Q: What does ML-r²SCAN give for a dilute Hf solute in Ir (Fm-3m)?
A: The enthalpy of solution from the pure element is -2.5 eV.

Task: estimate the ML-r²SCAN result for Mn at infinite dilution in Zr (P6₃/mmc).
Answer: enthalpy of solution from the pure element 0.4 eV

Q: What does ML-r²SCAN give for Nb at infinite dilution in face-centered cubic Rh?
A: The enthalpy of solution from the pure element is -2.0 eV.

Q: What does ML-r²SCAN give for Pd at infinite dilution in face-centered cubic Pt?
A: The enthalpy of solution from the pure element is -0.2 eV.